Surrogate-model predictions

## baddeleyite-type HfO2, Nb-P pair (NbHf–PHf)
surrogate HSE06 results
remark: shallow levels aren't counted
(+/0) charge transition level above the VBM: 3.95 eV

## HfZrO4 in Pc, As on Zr's site next to Be on Zr's site, an ordered alloy
ML-predicted HSE06 results
binding energy of the complex for (As_Zr–Be_Zr) (q = +1) from As_Zr (q = +1) + Be_Zr (q = 0) (energy cost of separating the pair): 0.8 eV